Surrogate-model predictions

ML-r2SCAN+rVV10 gives CaCu5-type YCo5(0001) on an orthorhombic Co2Si(101) substrate a work per unit area to separate the interface into two free surfaces of 4.45 J/m².
ML-r2SCAN+rVV10 gives β-PbF2(110) on a cubic CrN(100) substrate a work per unit area to separate the interface into two free surfaces of 1.02 J/m².
ML-r2SCAN+rVV10 gives cubic TaC(100) on a cubic CrN(100) substrate (remark: this method failed a lab check: work of separation) a work per unit area to separate the interface into two free surfaces of 1.39 J/m².
ML-r2SCAN+rVV10 gives P63/mmc Hf(10-10) on P6/mmm TiB2(0001) a work per unit area to separate the interface into two free surfaces of 7.93 J/m².
ML-r2SCAN+rVV10 predicts that Cmcm SrSn(111) on I-42d CuInS2(110) (remark: this method failed a lab check: work of separation) has a work per unit area to separate the interface into two free surfaces of 1.28 J/m².
ML-r2SCAN+rVV10 gives P63/mmc TiSe(10-10) on Fm-3m PbTe(111) (remark: this method failed a lab check: work of separation) a work per unit area to separate the interface into two free surfaces of 0.29 J/m².
ML-r2SCAN+rVV10 predicts that tetragonal TaO2(100) on a cubic YSe(100) substrate has a work per unit area to separate the interface into two free surfaces of 1.17 J/m².
ML-r2SCAN+rVV10 gives the CoAl(110)–MnP-structured NiGe(210) interface (remark: this method has passed no lab check, and failed one on pairs that react) a reversible work per unit area to separate the interface into two free surfaces of 2.79 J/m².